Estimated by a model fitted to DFT

Within ML-r2SCAN+rVV10, CaZrO₃(100) on top of CuBSe₂(101) is found to have a work of separation of 1.07 J/m².
CuAu(101) in contact with B-type pentoxide-structured Ta₂O₅(100) was studied in ML-r2SCAN+rVV10 (remark: this method failed a lab check: a work of adhesion's change between two substrates), where its work of separation equals 0.82 J/m².
Within ML-r2SCAN+rVV10, BaNb₇O₉(001) on top of MgPd(100) is found to have a work of separation of 1.42 J/m².
Fd-3m LaRh2(100) on I-4 ZnGa2S4(100) was studied in ML-r2SCAN+rVV10 (remark: this method failed a lab check: work of separation), where its work of separation equals 1.96 J/m².
WN(101̄0) on top of TiO₂(100) (P4₂/mnm) was studied in ML-r2SCAN+rVV10 (remark: this method failed a lab check: work of separation), where its work of separation equals 0.86 J/m².
Within ML-r2SCAN+rVV10, PtAl(100) on top of K₂PtCl₄(001) (remark: this method failed a lab check: work of separation) is found to have a work of separation of 0.35 J/m².
Cmcm TiSi2(010) on P-421m BaSe3(001) was studied in ML-r2SCAN+rVV10 (remark: this method failed a lab check: work of separation), where its work of separation equals 1.95 J/m².
Within ML-r2SCAN+rVV10, K(100) on top of RuAl(110) is found to have a work of separation of 1.21 J/m².
Within ML-r2SCAN+rVV10, RuAl(100) on top of NiSb₂(010) is found to have a work of separation of 3.74 J/m².
MgCu₂(111) on top of TiSe₂(0001) was studied in ML-r2SCAN+rVV10, where its work of separation equals 1.24 J/m².
Co₂FeAl(100) on top of rhombohedral MoS₂(0001) was studied in ML-r2SCAN+rVV10 (remark: this method failed a lab check: work of separation), where its work of separation equals 1.97 J/m².
TiO(201̄) on top of Na(110) was studied in ML-r2SCAN+rVV10, where its work of separation equals 0.8 J/m².
Within ML-r2SCAN+rVV10, TaN(112̄0) (P6̄m2) on top of ZrTe₅(010) is found to have a work of separation of 1.25 J/m².
Within ML-r2SCAN+rVV10, Cu(001) in contact with B-terminated CuAl2-structured Ta₂B(001) (remark: this method has passed no lab check, and failed one on pairs that react) is found to have a work of separation of 3.86 J/m².
Fe(110) in contact with rock salt-structured CaO(110) was studied in ML-r2SCAN+rVV10 (remark: this method failed a lab check: a work of adhesion's change between two substrates), where its work of separation equals 1.78 J/m².
Within ML-r2SCAN+rVV10, Ru(101̄0) on top of TiAl(110) is found to have a work of separation of 5.07 J/m².
TiAl(101) in contact with orthorhombic perovskite-structured LaInO₃(001) was studied in ML-r2SCAN+rVV10 (remark: this method failed a lab check: a work of adhesion's change between two substrates), where its work of separation equals 3.04 J/m².
Within ML-r2SCAN+rVV10, P-43m Cu3NbSe4(110) on Pnma LaLuO3(100) is found to have a work of separation of 0.99 J/m².
Sc₂C(0001) on top of LaOCl(001) was studied in ML-r2SCAN+rVV10 (remark: this method failed a lab check: work of separation), where its work of separation equals 0.93 J/m².
Within ML-r2SCAN+rVV10, CuZn(110) in contact with CuAl2-structured Mo₂B(101) (remark: this method has passed no lab check, and failed one on pairs that react) is found to have a work of separation of 3.5 J/m².
P4/mmm PdHg(101) on P-3m1 Ni2In3(01-11) was studied in ML-r2SCAN+rVV10, where its work of separation equals 1.9 J/m².
AgLaOS(001) on top of Si₃Ge(110) [diamond structure (100)] was studied in ML-r2SCAN+rVV10, where its work of separation equals 2.36 J/m².
Within ML-r2SCAN+rVV10, Fm-3m ScB12(110) on Pm-3m Ti3AlC(100) is found to have a work of separation of 4.69 J/m².
CuSe₂(001) on top of CsCuO(110) was studied in ML-r2SCAN+rVV10 (remark: this method failed a lab check: work of separation), where its work of separation equals 0.5 J/m².
Within ML-r2SCAN+rVV10, Th(100) on top of BaCu₂O₂(001) (remark: this method failed a lab check: work of separation) is found to have a work of separation of 2.32 J/m².
Pm-3m SrTiO3(100) on Fm-3m Li3Sb(110) was studied in ML-r2SCAN+rVV10, where its work of separation equals 1.37 J/m².
Ni₃Se₂(101̄1) on top of CoSi(110) was studied in ML-r2SCAN+rVV10, where its work of separation equals 1.77 J/m².
Within ML-r2SCAN+rVV10, Cu(111) on top of Pm(0001) is found to have a work of separation of 2.81 J/m².
Within ML-r2SCAN+rVV10, BiO₂(100) on top of MgIn₂S₄(100) is found to have a work of separation of 0.9 J/m².
Within ML-r2SCAN+rVV10, Fm-3m LaSb(100) on Fm-3m Rb2TeCl6(100) (remark: this method failed a lab check: work of separation) is found to have a work of separation of 0.25 J/m².
TiSe₂(0001) on top of TaSb₂(001) was studied in ML-r2SCAN+rVV10, where its work of separation equals 1.62 J/m².
TiC(100) on top of YMg(100) was studied in ML-r2SCAN+rVV10, where its work of separation equals 2.26 J/m².